Formula; Symmetry; Method; Density [g/cm³]
Y5Mg4Al4; I4/m; ML-r2SCAN; 3.36
ScHf3Rh12; P4/mmm; ML-r2SCAN; 12.6
Ba2MgCa2; P-3; ML-r2SCAN; 2.57
TaNb4N4; P2/m; ML-PBEsol; 9.9
ScZrBa4; P63mc; ML-r2SCAN; 4.03
Ti5Cu4O8; Immm; ML-r2SCAN; 5.39
Ti3CoAl3Ge2; P-62m; ML-r2SCAN; 5.28
Na2TlSbCl6; P21/c; ML-r2SCAN+rVV10; 3.48
LaBi2AuO4Br2; C222; ML-HSE06; 7.73
S3(PO4)2; P21/c; ML-r2SCAN+U; 2.30
CaV2Si4O12; C2/m; ML-r2SCAN+U; 3.42
Zn4MnIn2S8; I-4m2; ML-r2SCAN+rVV10; 4.08
BiLaO3; Cc; ML-r2SCAN; 7.30
Ti2InSn3O2F13; Cm; ML-r2SCAN+rVV10; 4.45
La4CoSi; P-1; ML-r2SCAN; 6.19
Ag3VS4; Pmn21; ML-r2SCAN+rVV10; 4.84